These calculated values have been blurred a little, so none is exact

Calculations on Lu on Hf's site next to N on O's site in monoclinic HfO2 (P21/c) with approximate HSE06 hybrid DFT (remark: the host may rearrange around Lu_Hf–N_O(+4); the host may rearrange around Lu_Hf–N_O(+3)) yield an E(+4/+3) - E_VBM of 0.55 eV.
Calculations on the F_C–Si_C complex in 4H-silicon carbide with approximate HSE06 hybrid DFT yield an E_bind for Fermi energy at the conduction band edge (energy cost of separating the pair) of 1.58 eV.